1. Ti4O3N2(010) slab in C2/m: ML-r2SCAN+rVV10 work function 2.77 eV
2. LaThHg2Pb2 in P-6m2: ML-r2SCAN energy of formation -0.50 eV per atom
3. Al4In6O5 in P-3m1, O migration by the interstitial mechanism, path: the easiest: ML-r2SCAN on a learned potential's paths migration barrier 1.16 eV
4. Nb9Te2S3 in Pmmm: ML-r2SCAN bulk modulus 100 GPa